Surrogate-model predictions

* BaSnO3(110) with a PtP2(110) overlayer: ML-estimated r2SCAN+rVV10 work of separation W_sep 1.93 J/m^2